Estimates, from a fitted model

For PdHg₂Rb₂I₈: ML-estimated forbidden gap ≈ 1.76 eV
It is well established that the ML-estimated bandgap of RbHgSb₀.₈₅As₀.₁₅Se₃ is 1.04 eV.